# Values estimated by a neural network for materials that may not exist

According to ML-r2SCAN, NaMgAl3TiSi2O12 in No. 5 has a bulk modulus B0 of 85 GPa.

At the ML-r2SCAN level, W2Ni3B in P63/mmc shows a bulk modulus B0 of 301 GPa.

At the ML-r2SCAN level, Mn5Cu in No. 12 shows a bulk modulus B0 of 85 GPa.

According to ML-r2SCAN+rVV10, K4CeY3S8 in No. 166 has a bulk modulus B0 of 49.3 GPa.

At the ML-r2SCAN+rVV10 level, Na3Sr2SiSe8 in P-1 shows a bulk modulus B0 of 27.9 GPa.

At the ML-r2SCAN level, V5Fe3C4 in No. 156 shows a bulk modulus B0 of 217 GPa.

According to ML-r2SCAN, CrNi9Zn2 in No. 123 has a bulk modulus B0 of 196 GPa.

At the ML-r2SCAN+U level, HgMnFe4O8 in No. 4 shows a bulk modulus B0 of 103 GPa.

According to ML-r2SCAN, NaCa2IO6 in P21/c has a bulk modulus B0 of 91 GPa.

At the ML-r2SCAN level, In10GaAg12Sn in No. 206 shows a bulk modulus B0 of 71 GPa.

At the ML-r2SCAN+rVV10 level, Cu4In3GaSe8 in No. 146 shows a bulk modulus B0 of 66 GPa.

According to ML-r2SCAN+rVV10, La2PdS5 in No. 2 has a bulk modulus B0 of 65 GPa.

According to ML-r2SCAN, Si16C15N in Cm has a bulk modulus B0 of 227 GPa.

According to ML-r2SCAN, Mn2In3As6Ru in No. 162 has a bulk modulus B0 of 75 GPa.

At the ML-r2SCAN level, YNpGa4Ru2 in No. 62 shows a bulk modulus B0 of 113 GPa.

According to ML-r2SCAN, Zr3Ta2Ga3 in P63/mcm has a bulk modulus B0 of 145 GPa.

At the ML-r2SCAN level, Sr2CuZn3 in No. 25 shows a bulk modulus B0 of 41.3 GPa.

According to ML-r2SCAN, EuNi5In in No. 166 has a bulk modulus B0 of 129 GPa.

According to ML-r2SCAN+rVV10, Ba3SrS4 in No. 123 has a bulk modulus B0 of 47.8 GPa.

At the ML-r2SCAN+rVV10 level, K3Bi2ScSe6 in No. 12 shows a bulk modulus B0 of 41.2 GPa.

At the ML-r2SCAN level, Hf13Ti3O8 in No. 131 shows a bulk modulus B0 of 185 GPa.

At the ML-r2SCAN level, Na2MnN2 in Ibam shows a bulk modulus B0 of 63 GPa.

According to ML-r2SCAN+rVV10, La5YP6 in No. 12 has a bulk modulus B0 of 79 GPa.

According to ML-r2SCAN, CaAg2Si2 in P4/nmm has a bulk modulus B0 of 80 GPa.

At the ML-r2SCAN level, Y8Ti2CuAg in No. 12 shows a bulk modulus B0 of 50.8 GPa.

According to ML-r2SCAN, BaCaLa2Er2F16 in P-42m has a bulk modulus B0 of 88 GPa.

According to ML-r2SCAN, Mg2Mn2In6Pt9Au in No. 123 has a bulk modulus B0 of 154 GPa.

At the ML-r2SCAN level, MnBe2GaFe3Au3 in No. 20 shows a bulk modulus B0 of 142 GPa.

At the ML-r2SCAN level, NiBa5 in Cmmm shows a bulk modulus B0 of 9.8 GPa.

According to ML-r2SCAN+U, Rb2CrCl5·H2O in No. 62 has a bulk modulus B0 of 15.0 GPa.

At the ML-r2SCAN+U level, BaCaSiO4 in No. 62 shows a bulk modulus B0 of 89 GPa.

At the ML-r2SCAN level, Ho14Sc5Co7C9 in No. 71 shows a bulk modulus B0 of 92 GPa.